Calculated results with some random noise added

crystal; symmetry; system; theory; remark; result
hafnium dioxide; Pca2_1, orthorhombic; Sc–Zr defect pair (Sc(Hf)–Zr(Hf)); approximate HSE06; -; binding energy (positive if they attract) (Fermi level at mid-gap) -0.26 eV
α-aluminium oxide; R-3c, rhombohedral; C–La defect pair (C(O)–La(Al)); approximate HSE06; -; binding energy (positive if they attract) (C_O(-1) + La_Al(0) → C_O–La_Al(-1)) 0.19 eV
4H-SiC; P63mc; interstitial N next to interstitial O; approximate HSE06; "N_i–O_i can rearrange into a lower defect; N_i can rearrange into a lower defect"; binding energy (positive if they attract) (N_i(-1) + O_i(0) → N_i–O_i(-1)) 2 eV